ML estimates for known or invented materials

monoclinic InScB2O6 (P2_1/m) / ML-r2SCAN (remark: without LO-TO splitting) / ω_max(Γ): 1346 cm^-1